Approximate values: calculated results with some random noise added.

For the electron injection barrier shift for the P-on-Si substitution with 6 Ti and 1 Si neighbours in the film of the a-Ti$_{0.50}$Si$_{0.50}$-on-Si contact (site 13, sample 8), the approximate r2SCAN (Ansatz, unrelaxed, k points: 4) value is about -0.03 eV.
For tetragonal Zr$_{3}$Ge(110)/cubic MgPd(110), the ideal work of separation expected from approximate r2SCAN+rVV10 is about 3.26 J/m².
For the ErS/ZnSe(110) interface (remark: this method failed its lab check; 4f levels left out), we find the approximate r2SCAN with HSE06 band edges hole Schottky barrier to be 2.1 eV.
Approximate r²SCAN lowest energy found relative to the nearest-neighbour configuration for defects 4.54 Å apart in charge state +1 for the ($\mathrm{F_{N}}$–$\mathrm{Zn_{Ga}}$) defect complex in α-gallium(III) nitride: about 1.0 eV.
According to approximate r2SCAN+rVV10 with HSE06 band edges, the hole Schottky barrier for rhombohedral MoS$_{2}$(0001) with a cubic NbN(100) overlayer (remark: this method failed a lab check: a barrier's change between two metals on one substrate) equals 0.81 eV.
Based on approximate r2SCAN+rVV10 with HSE06 band edges, the valence-band edge of MoS$_{2}$ above that of MoSe$_{2}$ for monolayer MoSe$_{2}$ stacked on monolayer MoS$_{2}$ (remark: this method failed a lab check: barrier for holes) is estimated at about -1.2 eV.
The short answer is that the approximate r²SCAN 3D migration barrier for F migration by the vacancy mechanism in Sc2O3 (Ia-3, bixbyite, on O's site, paired with a vacancy of O, charge +3) (remark: The guest and the vacancy have formal charges of one sign, so they may repel, and be kept together only by the definition) is about 1.0 eV.
Density functional theory with approximate r²SCAN puts the lowest energy found relative to the nearest-neighbour configuration for defects 4.27 Å apart in charge state 0 for the ($\mathrm{N_{O}}$–$\mathrm{Nb_{Zr}}$) defect complex in monoclinic zirconium oxide at 0.5 eV.
Note that the approximate HSE06+SOC E$_{seg}$ relative to the bulk for substitutional Se on Si site 2 (1 Ge and 3 Si neighbors) in layer 3 of the a-Ti$_{0.50}$(Si,Ge)0.50/Si$_{0.5}$Ge$_{0.5}$ interface (sample 13) is about -1.9 eV.
If approximate HSE is used for the ($\mathrm{Y_{Ti}}$–$\mathrm{Y_{Ti}}$) defect complex in anatase titania (I4$_{1}$/amd, No. 141) (remark: the host may rearrange around Y_Ti–Y_Ti(+1)), the resulting transition level ε(0/+) measured from the VBM is about 0.88 eV.
The approximate HSE number for the 3D migration barrier of vacancy-mediated lanthanum diffusion on the boron sublattice in boron monoarsenide (F$\bar{4}$3m, No. 216, zinc-blende, charge state -3) is 3.6 eV.
Density functional theory with approximate HSE puts the [0 0 1] migration barrier for interstitial carbon ($\mathrm{C_{i}}$) diffusion in zirconium oxide (P2$_{1}$/c, No. 14, monoclinic, charge state +4) at 1.00 eV.
